At the ML-DFT-HSE06 level, Sn3(PO4)F3 (R3) shows an estimated electronic band gap of 4.93 eV.
According to ML-DFT-HSE06, NaNi2Ge (P63/mmc) has an estimated electronic band gap of 0.00 eV.
According to ML-GW (G₀W₀@r2SCAN), Nd4Hf3O12 (P-1) (remark: 4f levels left out) has an estimated electronic band gap of 6.44 eV.
According to ML-G0W0 with spin-orbit coupling, Mg2TaN3 (Cmc2_1) has an estimated electronic band gap of 4.68 eV.
According to ML-DD-r2SCANH with spin-orbit coupling, Li7SmTe2 (C2/m) (remark: 4f levels left out) has an estimated electronic band gap of 0.84 eV.
At the ML-DFT-HSE06 level, YMg7ReN8 (Pm) shows an estimated electronic band gap of 2.43 eV.
At the ML-DD-RSH-CAM level, NaKBe3O4 (P-1) shows an estimated electronic band gap of 8.67 eV.
According to ML-DFT-HSE06, RbAg4NbO5 (P-1) has an estimated electronic band gap of 2.15 eV.
According to ML-DFT-HSE06, LiBeAgSnSe4 (P2/c) has an estimated electronic band gap of 1.26 eV.
According to ML-DFT-HSE06, TeS2O8 (P2_1/c) has an estimated electronic band gap of 5.14 eV.
At the ML-DFT-HSE06 level, Os2XeF14 (P-1) shows an estimated electronic band gap of 2.58 eV.
At the ML-G0W0 with spin-orbit coupling level, Li15LuBi3BO18 (P2_1/c) shows an estimated electronic band gap of 3.73 eV.
According to ML-DFT-HSE06, InAsO3 (R3m) has an estimated electronic band gap of 4.37 eV.
According to ML-DD-r2SCANH with spin-orbit coupling, Li2Sb2CS3 (C2) has an estimated electronic band gap of 1.83 eV.
At the ML-HSE06+D3 level, MgHg(SH)SBr (P2_1/m) shows an estimated electronic band gap of 2.68 eV.
According to ML-DFT-HSE06, Sr2MnPdO6 (P4/mmm) has an estimated electronic band gap of 0.00 eV.
At the ML-GW (G₀W₀@r2SCAN) level, Li2MgBi2SO7 (Cc) shows an estimated electronic band gap of 4.14 eV.
According to ML-DFT-HSE06, CaSn3S4 (Pm) has an estimated electronic band gap of 0.89 eV.
At the ML-DD-r2SCANH with spin-orbit coupling level, Sr3Mg2O5 (Immm) shows an estimated electronic band gap of 5.43 eV.
According to ML-DFT-HSE06, Ba7Ca2Sb2Te6 (P-3m1) has an estimated electronic band gap of 1.42 eV.
At the ML-DFT-HSE06 level, FrLiCdSe2 (I-4m2) shows an estimated electronic band gap of 2.46 eV.
At the ML-DFT-HSE06 level, Rh2Be2Zn (P4/mbm) shows an estimated electronic band gap of 0.00 eV.
According to ML-DFT-HSE06, SbAsO4 (P6_3/mmc) has an estimated electronic band gap of 3.69 eV.
At the ML-DFT-HSE06 level, HfZrNi2Sn2 (Pm) shows an estimated electronic band gap of 0.52 eV.
At the ML-DFT-HSE06 level, Be8MnAl7Si8N24 (P1) shows an estimated electronic band gap of 2.09 eV.
At the ML-G0W0 with spin-orbit coupling level, Sr4CuSi3Cl18F4 (P2_1/c) shows an estimated electronic band gap of 4.36 eV.
According to ML-DFT-HSE06, RbPa(PO4)2 (P-3) has an estimated electronic band gap of 4.52 eV.
At the ML-DFT-HSE06 level, phase I of CsNO3 shows an estimated electronic band gap of 5.59 eV.
At the ML-DFT-HSE06 level, Ba2FeTaO6 (P6_3/mmc) shows an estimated electronic band gap of 3.29 eV.
According to ML-DFT-HSE06, MnAu2InO6 (C2/c) has an estimated electronic band gap of 1.78 eV.
At the ML-DFT-HSE06 level, Cs2MoOCl5 (I4mm) shows an estimated electronic band gap of 2.97 eV.
According to an ML model of an optimally tuned hybrid with spin-orbit coupling, Rb5NpIn2Ge2O13 (Fd-3m) has an estimated electronic band gap of 3.27 eV.